Properties predicted by machine learning for real and hypothetical materials.

Co$_3$Te$_2$Se$_2$(010) slab (C2/m)
functional: ML-RPBE
adsorption energy of atomic oxygen at the GGA-RPBE level: 1.49 eV

Ba$_2$Bi$_2$O$_5$(100) on top of AlInAs$_2$(100) [zincblende (110)]
functional: ML-r2SCAN+rVV10
remark: this method failed a lab check
separation work: 1.08 J m⁻²

Pb$_{0.5}$Ba$_{0.5}$TiO$_3$/SrTiO$_3$ heterojunction, (001) orientation, at the in-plane lattice constant of SrSnO$_3$
functional: an ML model of a dielectric-dependent hybrid + SOC
remark: this method failed a lab check
band offset CBM(second layer) − CBM(first layer): 0.23 eV

1L phosphorene on an Os(10-10) electrode
functional: ML-r2SCAN+rVV10 with HSE06 band edges
remark: this method failed a lab check
E$_c$ − E$_F$ at the interface: 0.59 eV

ScGeS$_3$ (R-3), $\mathrm{Br_{S}}$ defect
functional: ML-HSE06
remark: further charges may be stable
donor level (0/1+) above E$_v$: 1.99 eV

Li$_2$UCdAg$_4$PbBr$_{14}$ (C2/m), neutral $\mathrm{V_{Br}}$ defect, Br-rich limit
functional: ML-r2SCAN+rVV10
energy of formation: 2.27 eV

Ti$_2$AlN(10-10)/SiSe$_2$(110)
functional: ML-r2SCAN+rVV10 with HSE06 band edges
remark: this method failed a lab check
E$_c$ − E$_F$ at the interface: 0.31 eV

KNbO$_3$/Y$_{0.5}$La$_{0.5}$GaO$_3$ heterojunction, (001) orientation, at the in-plane lattice constant of PbTiO$_3$
functional: an ML model of a dielectric-dependent hybrid + SOC
remark: this method failed a lab check
band offset CBM(second layer) − CBM(first layer): 2.75 eV

Tl$_2$ZnSnO$_6$ (Ibca), calculated at 300 K
functional: ML-r²SCAN
lattice thermal conductivity without isotope scattering: 2.83 W/m-K

Ge$_{0.3125}$Si$_{0.6875}$/Sn$_{0.09375}$Si$_{0.90625}$ heterojunction, (001) orientation, at the in-plane lattice constant of Si$_{0.9375}$Ge$_{0.0625}$
functional: ML-HSE06 + SOC
remark: this method failed a lab check
band offset CBM(second layer) − CBM(first layer): -0.14 eV

a-(MgO)$_{0.518}$(SiO$_2$)$_{0.467}$(Al$_2$O$_3$)$_{0.015}$
functional: an ML model of a learned potential
specific mass: 2.64 g/cm³

a-(Ta$_2$O$_5$)$_{0.307}$(ZrO$_2$)$_{0.248}$(SiO$_2$)$_{0.235}$(HfO$_2$)$_{0.209}$
functional: ML-r²SCAN
remark: a learned potential made the glass
low-frequency dielectric constant: 15.1